These calculated values have been blurred a little, so none is exact

formula	space group	system	theory	remark	result
zinc-blende ZnSe	F-43m, No. 216	interstitial indium diffusion, singly positive	approximate r2SCAN	-	migration barrier (in all three dimensions) 0.14 eV
4H-silicon carbide	-	boron atom occupying a silicon lattice site neighboring a beryllium atom occupying a silicon lattice site (B_{Si}–Be_{Si})	approximate HSE06	-	binding energy (positive if they attract) (between neutral defects) 0.55 eV
hexagonal lanthanum(III) oxide	P-3m1, No. 164	interstitial silicon diffusion, net charge +4	approximate r2SCAN	The lowest form's or the saddle's largest moves, in the smaller cell and then in HSE06, add up to over 0.8 Å, so HSE06's value is less sure	migration barrier (within the (0 0 1) plane) 2.59 eV
theta-Al2O3	C2/m	Mg on Al's site next to a vacancy of Al	approximate HSE06	Mg_Al–v_Al can rearrange into a lower defect	binding energy (positive if they attract) (Mg_Al(-1) + v_Al(0) → Mg_Al–v_Al(-1)) 0.39 eV
rutile stannic oxide	-	antimony atom occupying a tin lattice site neighboring a zinc atom occupying a tin lattice site (Sb_{Sn}–Zn_{Sn})	approximate HSE06	-	binding energy (positive if they attract) (Fermi level at the conduction band's bottom) 1.33 eV
diamond cubic silicon	-	substitutional nitrogen (N_{Si})	approximate HSE06	-	transition level above valence band (0/-1) 1.2 eV
α-quartz silicon dioxide	P3221, No. 154	magnesium atom occupying a silicon lattice site neighboring a sodium interstitial defect (Mg_{Si}–Na_{i})	approximate HSE06	-	binding energy (positive if they attract) (Mg_Si(-2) + Na_i(+1) → Mg_Si–Na_i(-1)) 2.19 eV
GaN	P63mc	Na migration by the interstitial mechanism, wurtzite, charge +1	approximate HSE06	-	migration barrier (along [0 0 1]) 2.47 eV